Predictions of a model fitted to DFT for real and hypothetical materials (not calculations):

| Formula | Symmetry | Functional | Remark | Highest phonon wavenumber at q = 0 (without LO–TO splitting) [cm^-1] |
|---|---|---|---|---|
| strontium scandium rhodium oxide (Sr2ScRhO6) | I4/m | ML-r2SCAN | without LO-TO splitting | 774 |